Estimates from a network trained on simulations for materials that may not exist (not first-principles results).

According to ML-r2SCAN+rVV10, ZnCu2Sn3P2S11 (P3m1) has a formation enthalpy of -0.40 eV/atom.